Estimates from a network trained on simulations for real and hypothetical materials (not simulated directly):

C2/m Al2O3(100) on P-4m2 InGaSb2(100) [zincblende (110)] was studied in ML-r2SCAN+rVV10 with HSE06 band edges, where its Ev(Al2O3) - Ev(InGaSb2) equals -3.36 eV.
rock-salt NaI (100) grown on rhombohedral ZnSnF6 (01-12) was studied in ML-r2SCAN+rVV10 with HSE06 band edges, where its Ev(NaI) - Ev(ZnSnF6) equals 5.04 eV.
Within ML-r2SCAN+rVV10 with HSE06 band edges, tetragonal GeO2 (110) grown on zircon-type CaCrO4 (101) is found to have an Ev(GeO2) - Ev(CaCrO4) of -0.86 eV.
β-ZrMo2O8 (20-1) grown on monoclinic HfZrO4 (001) [ferroelectric hafnia (100)] was studied in ML-r2SCAN+rVV10 with HSE06 band edges, where its Ev(ZrMo2O8) - Ev(HfZrO4) equals -0.34 eV.